Estimates for ideal, clean interfaces

Q: What does ML-predicted r2SCAN+rVV10 give for a cubic Sc3InN(110)/orthorhombic La2TiO5(001) stack (remark: this method failed a lab check: work of separation)?
A: The W_sep is 1.95 J/m².

Q: What does ML-predicted r2SCAN+rVV10 give for a tetragonal Zr9S2(001)/orthorhombic TiSi(210) stack?
A: The W_sep is 3.17 J/m².

Task: estimate the ML-predicted r2SCAN+rVV10 result for a cubic Fe(110)/tetragonal V5Si3(101) stack.
Answer: W_sep 4.68 J/m²

Q: What does ML-predicted r2SCAN+rVV10 give for a cubic TiC(100)/cubic HfO2(111) stack (remark: this method failed a lab check: work of separation)?
A: The W_sep is 1.14 J/m².

Q: What does ML-predicted r2SCAN+rVV10 give for a cubic ZrRh3(100)/orthorhombic CaH2(011) stack (remark: this method failed a lab check: work of separation)?
A: The W_sep is 2.46 J/m².

Task: estimate the ML-predicted r2SCAN+rVV10 result for an orthorhombic Y3Ge4(001)/antiperovskite Ti3InN(100) stack.
Answer: W_sep 2.55 J/m²

Task: estimate the ML-predicted r2SCAN+rVV10 result for AgMg(110)/LaGaO3(010) (remark: this method failed a lab check: a work of adhesion's change between two substrates).
Answer: W_sep 2.43 J/m²

Q: What does ML-predicted r2SCAN+rVV10 give for P4/mbm Mo3B2(110) on I-42d CuInSe2(101) (remark: this method failed a lab check: work of separation)?
A: The W_sep is 2.77 J/m².

Q: What does ML-predicted r2SCAN+rVV10 give for Al(001) on ScN(001) (rock salt structure) (remark: this method failed its lab check)?
A: The W_sep is 1.1 J/m².

Q: What does ML-predicted r2SCAN+rVV10 give for a cubic ScAs(100)/hexagonal Cd(0001) stack?
A: The W_sep is 0.79 J/m².

Task: estimate the ML-predicted r2SCAN+rVV10 result for a C15 ScNi2(100)/monoclinic HfZrO4(001) [ferroelectric hafnia (100)] stack (remark: this method failed a lab check: work of separation).
Answer: W_sep 2.51 J/m²

Q: What does ML-predicted r2SCAN+rVV10 give for a hexagonal Ti(0001)/hexagonal Li3P(0001) stack (remark: this method failed a lab check: work of separation)?
A: The W_sep is 1.57 J/m².

Task: estimate the ML-predicted r2SCAN+rVV10 result for CoAl(110)/RhSi(001) (remark: this method has passed no lab check, and failed one on pairs that react).
Answer: W_sep 3.45 J/m²

Task: estimate the ML-predicted r2SCAN+rVV10 result for a trigonal Ni2In3(10-10)/orthorhombic PdGe(111) stack.
Answer: W_sep 2.35 J/m²

Q: What does ML-predicted r2SCAN+rVV10 give for a cubic Rb2TeCl6(111)/cubic Ge(111) stack?
A: The W_sep is 0.47 J/m².

Q: What does ML-predicted r2SCAN+rVV10 give for P63/mmc Hf3Al3C5(0001) on I41/amd YPO4(100) (remark: this method failed a lab check: work of separation)?
A: The W_sep is 1.64 J/m².

Q: What does ML-predicted r2SCAN+rVV10 give for an orthorhombic RuB2(110)/α-V3S(110) stack?
A: The W_sep is 3.59 J/m².

Task: estimate the ML-predicted r2SCAN+rVV10 result for a PbFCl-type BaHCl(001)/trigonal SrMg2As2(10-11) stack.
Answer: W_sep 0.44 J/m²

Task: estimate the ML-predicted r2SCAN+rVV10 result for a CsCl-type NdCd(110)/bcc Ta(110) stack.
Answer: W_sep 2.92 J/m²

Q: What does ML-predicted r2SCAN+rVV10 give for Mg(0001)/HfC(001) (remark: this method has passed no lab check, and failed one on pairs that react)?
A: The W_sep is 1.53 J/m².

Q: What does ML-predicted r2SCAN+rVV10 give for a tetragonal TiGa3(112)/C40 TaGe2(10-11) stack?
A: The W_sep is 2.35 J/m².

Task: estimate the ML-predicted r2SCAN+rVV10 result for Pb(111)/LiF(001) (remark: this method failed a lab check: a work of adhesion's change between two substrates).
Answer: W_sep 0.25 J/m²

Q: What does ML-predicted r2SCAN+rVV10 give for a C15 NdPt2(110)/perovskite CaSnO3(100) stack (remark: this method failed a lab check: work of separation)?
A: The W_sep is 2.47 J/m².

Task: estimate the ML-predicted r2SCAN+rVV10 result for Ca(111)/NbC(001) (remark: this method has passed no lab check, and failed one on pairs that react).
Answer: W_sep 1.88 J/m²